compound	space group	method	result
Hf<sub>7</sub>WN<sub>8</sub>	Fm-3m	ML-r²SCAN+rVV10	incompressibility 301 GPa
(100)-oriented silver tungsten oxide surface	Fd-3m	ML-r²SCAN	ionisation energy 6.12 eV